Crystal & Symmetry & System & Method & Monoisotopic lattice thermal conductivity [W/m-K] \\
\hline
MgBeTe2 (magnesium beryllium telluride) & Pna2_1, orthorhombic & for T = 300 K & ML-r2SCAN & 13.1 \\